Estimated by a model fitted to DFT

{"compound": "fcc Au(110) deposited on rhombohedral CuAlO2(01-12)", "method": "ML-r2SCAN+rVV10", "remark": "this method failed a lab check: work of separation", "W_sep [J m⁻²]": 1}
{"compound": "orthorhombic W2C(101) deposited on orthorhombic VB(010)", "method": "ML-r2SCAN+rVV10", "W_sep [J m⁻²]": 6.2}
{"compound": "cubic RuSi(110) deposited on cubic CdS(110)", "method": "ML-r2SCAN+rVV10", "W_sep [J m⁻²]": 1.4}
{"compound": "hexagonal Cr2AlC(0001) deposited on rhombohedral CaPdF6(01-12)", "method": "ML-r2SCAN+rVV10", "remark": "this method failed a lab check: work of separation", "W_sep [J m⁻²]": 5.6}
{"compound": "tetragonal MoSi2(101) deposited on hexagonal SrAs(10-10)", "method": "ML-r2SCAN+rVV10", "remark": "this method failed a lab check: work of separation", "W_sep [J m⁻²]": 1.9}
{"compound": "tetragonal ZnGeAs2(101) deposited on cubic SrZrO3(110)", "method": "ML-r2SCAN+rVV10", "W_sep [J m⁻²]": 0.8}
{"compound": "tetragonal Pd4Se(110) deposited on β-ThCl4(100)", "method": "ML-r2SCAN+rVV10", "remark": "this method failed a lab check: work of separation", "W_sep [J m⁻²]": 0.8}
{"compound": "La(111) on Sc-ended ScB2(11−21) (aluminium diboride structure)", "method": "ML-r2SCAN+rVV10", "remark": "this method has passed no lab check, and failed one on pairs that react", "W_sep [J m⁻²]": 2}
{"compound": "orthorhombic Pd2B(101) deposited on orthorhombic RuP2(010)", "method": "ML-r2SCAN+rVV10", "remark": "this method failed a lab check: work of separation", "W_sep [J m⁻²]": 2.5}
{"compound": "NiAs-type RhTe(10-10) deposited on rhombohedral MgAl2Se4(0001)", "method": "ML-r2SCAN+rVV10", "remark": "this method failed a lab check: work of separation", "W_sep [J m⁻²]": 0.2}
{"compound": "Fd-3m Fe3O4(100) on Fm-3m Co2MnSn(100)", "method": "ML-r2SCAN+rVV10", "W_sep [J m⁻²]": 3.1}
{"compound": "orthorhombic Mo2C(010) deposited on rhombohedral SmSI(0001)", "method": "ML-r2SCAN+rVV10", "remark": "this method failed a lab check: work of separation", "W_sep [J m⁻²]": 0.9}
{"compound": "I4/m Hf5Te4(110) on I41/amd HfSiO4(110)", "method": "ML-r2SCAN+rVV10", "remark": "this method failed a lab check: work of separation", "W_sep [J m⁻²]": 0.7}
{"compound": "P63/mmc MgMoN2(0001) on C2/c CaGa4O7(110)", "method": "ML-r2SCAN+rVV10", "W_sep [J m⁻²]": 2.3}
{"compound": "β-Mo2N(001) deposited on rhombohedral Ca2AsI(10-14)", "method": "ML-r2SCAN+rVV10", "remark": "this method failed a lab check: work of separation", "W_sep [J m⁻²]": 1}
{"compound": "Pm-3m HoRh(110) on Pnnm CaCl2(110)", "method": "ML-r2SCAN+rVV10", "remark": "this method failed a lab check: work of separation", "W_sep [J m⁻²]": 0.7}
{"compound": "cubic ZrIr3(111) deposited on CsCl-type ThTe(111)", "method": "ML-r2SCAN+rVV10", "W_sep [J m⁻²]": 3.9}
{"compound": "β-Mo2N(001) deposited on CaFe2O4-type SrIn2O4(001)", "method": "ML-r2SCAN+rVV10", "remark": "this method failed a lab check: work of separation", "W_sep [J m⁻²]": 2}
{"compound": "fcc Ag(100) deposited on hexagonal NbB2(11-20)", "method": "ML-r2SCAN+rVV10", "W_sep [J m⁻²]": 2.4}
{"compound": "Pm-3m BaMoO3(111) on R-3c Al2O3(0001)", "method": "ML-r2SCAN+rVV10", "remark": "this method failed a lab check: work of separation", "W_sep [J m⁻²]": 2.7}
{"compound": "orthorhombic Ru2Si(001) deposited on cubic ScSe(100)", "method": "ML-r2SCAN+rVV10", "W_sep [J m⁻²]": 2.6}
{"compound": "Pm-3m VRh3(100) on P6/mmm TiB2(10-12)", "method": "ML-r2SCAN+rVV10", "W_sep [J m⁻²]": 5.1}
{"compound": "hexagonal CdSe(10-10) deposited on pyrite-type RuTe2(100)", "method": "ML-r2SCAN+rVV10", "W_sep [J m⁻²]": 0.5}
{"compound": "Pm-3m ThTe(110) on Pnma HfSi(110)", "method": "ML-r2SCAN+rVV10", "W_sep [J m⁻²]": 2.1}